Estimates, from a fitted model

Columns: ML-estimated atomic volume [Å³]; ML-estimated Young's modulus [GPa]
Co0.9Cr0.1F2 = 11.69 93
RbCu2H2C3S3O = 17.20 23.4
Tb15O22 = 15.28 166
AlBrC8O8 = 16.76 21.9
CdSeWO6 (P-421m) = 13.84 71
Zn0.05Cd0.95In4As4Se = 27.9 64
Sc2LiO5 = 10.77 157
TiIn = 19.11 149